Machine-learning estimates, not calculations

ScN(100)/BeO(10-10) / estimated r2SCAN+rVV10 / work of separation 0.84 J/m²
Tc(0001)/ThIr5(10-10) / estimated r2SCAN+rVV10 / work of separation 4.5 J/m²
Bi2TeO6(110)/CaMg2N2(10-11) / estimated r2SCAN+rVV10 / work of separation 1.43 J/m²
Nb3Au(100)/YMg(100) / estimated r2SCAN+rVV10 / work of separation 3.07 J/m²
SrSi6N8(100)/AlTaO4(010) / estimated r2SCAN+rVV10 / work of separation 2.94 J/m²
R-3m Ti5Al2C3(0001) on R-3c Al2O3(0001) / estimated r2SCAN+rVV10 (remark: this method failed a lab check: work of separation) / work of separation 2.06 J/m²
AlB2-type YSi2(11-20)/BaTe2(112) / estimated r2SCAN+rVV10 (remark: this method failed a lab check: work of separation) / work of separation 0.85 J/m²
Zr2InN(0001)/ZrRh3(111) / estimated r2SCAN+rVV10 / work of separation 4.9 J/m²
Rh2P(110)/Ir2P(110) / estimated r2SCAN+rVV10 / work of separation 4.69 J/m²
Cmcm ScSi(010) on Fm-3m Co2FeAl(110) / estimated r2SCAN+rVV10 / work of separation 2.75 J/m²
Cu6Sn5(100)/tetragonal HfO2(100) / estimated r2SCAN+rVV10 (remark: this method failed a lab check: work of separation) / work of separation 0.89 J/m²
PdHg(101)/NiSi(111) / estimated r2SCAN+rVV10 / work of separation 2.53 J/m²
F-43m BeTe(111)B on Fm-3m CeO2(111) / estimated r2SCAN+rVV10 / work of separation 1.08 J/m²
I4/m Hf5Te4(100) on Fm-3m HgPo(110) / estimated r2SCAN+rVV10 / work of separation 1.16 J/m²
BaNiF6(10-10)/CaSO4(010) / estimated r2SCAN+rVV10 / work of separation 0.56 J/m²
Ta2Se(001)/NiSi(001) / estimated r2SCAN+rVV10 / work of separation 0.93 J/m²
W5Si3(110)/NbTe4(110) / estimated r2SCAN+rVV10 / work of separation 2.01 J/m²
P6/mmm HfB2(0001) on Fd-3m YRh2(111) / estimated r2SCAN+rVV10 / work of separation 5.38 J/m²
Y2BiO2(001)/Bi2Al4O9(100) / estimated r2SCAN+rVV10 (remark: this method failed a lab check: work of separation) / work of separation 1.73 J/m²
NaCl(100)/CdCl2(0001) / estimated r2SCAN+rVV10 / work of separation 0.17 J/m²
P4132 Ta3Al2C(110) on Pm-3m K3AuO(110) / estimated r2SCAN+rVV10 (remark: this method failed a lab check: work of separation) / work of separation 1.77 J/m²
Cs(110)/Th(111) / estimated r2SCAN+rVV10 / work of separation 0.44 J/m²
Fm-3m CaSe(100) on Imma Zn2SnO4(010) [spinel (110)] / estimated r2SCAN+rVV10 / work of separation 1.08 J/m²
PdTe(10-11)/Co2MnGa(111) / estimated r2SCAN+rVV10 / work of separation 2.83 J/m²